A fitted model's guesses for known or invented materials:

Q: What does ML-RPBE give for the (001) surface of ThWGe2 [Pnma]?
A: The CH₃ adsorption energy using the revised PBE functional of Hammer, Hansen and Nørskov is 0.6 eV.

Task: estimate the ML-r²SCAN result for the (130) surface of Mo2WB2 [Pnnm].
Answer: ΔE_F* (r2SCAN) -1.4 eV